Rough figures, taken from calculations and perturbed at random

At the approximate HSE06 level, vacancy-assisted Se on Te sites (with V_Te) carrying total charge 0 in ZnTe (zinc-blende) shows a diffusion barrier (in all three dimensions) of 1.63 eV. At the approximate HSE06 level, Y at a site normally held by Zr immediately neighbouring a vacancy left by a missing O atom in monoclinic ZrO2 (space group P21/c) shows a ε(0/-1) above the valence band maximum of 4.56 eV. According to approximate HSE06, Mg on the Si site beside B in place of one C atom in 4H-SiC (remark: B_C–Mg_Si can rearrange into a lower defect) has a binding energy with the Fermi level at mid-gap of -0.54 eV. According to approximate HSE06, Al at a site normally held by Ga in the first coordination shell of substitutional Sn on the Ga site in wurtzite GaN has a E_B (neutral) of -0.41 eV. According to approximate HSE06, Y on the Al site paired with a V_O vacancy in α-Al2O3 has a binding energy associated with Y_Al(0) + v_O(+2) → Y_Al–v_O(+2) of 0.7 eV. According to approximate HSE06, a vacancy of N next to interstitial H in β-Si3N4 has a binding energy (positive if they attract) (v_N(+1) + H_i(+1) → v_N–H_i(+2)) of -0.1 eV. At the approximate HSE06 level, a complex of Ga replacing a Sn atom and substitutional Sb on the Sn sublattice in rutile SnO2 shows a binding energy when E_F lies at the conduction band's bottom of 0.5 eV. At the approximate r2SCAN level, As migration by the interstitial mechanism in HfZrO4 (space group Pc) (ordered ferroelectric, charge -1) shows a hopping barrier for long-range diffusion (along [0 0 1]) of 0.91 eV. At the approximate HSE06 level, substitutional Ga on the Cd site next to Cl at a site normally held by Te in zinc-blende CdTe shows a binding energy (positive if they attract) (between neutral defects) of 0.73 eV. At the approximate HSE06 level, the 1NN complex of substitutional Sc on the Hf site with substitutional Mg on the Hf site in monoclinic HfO2 shows a (0/-1) level measured from the valence band maximum of 0.65 eV. According to approximate HSE06, a germanium atom occupying an indium site paired with tungsten replacing an indium atom in bixbyite In2O3 has a binding energy of the complex formed via Ge_In(+1) + W_In(+3) + 2 e⁻ → Ge_In–W_In(+2) of -0.52 eV. According to approximate HSE06, Be on Ga's site next to Ga on Sb's site in zinc-blende GaSb (remark: Ga_Sb(0) may not be converged) has a binding energy at E_F = the valence band's top of 0.2 eV.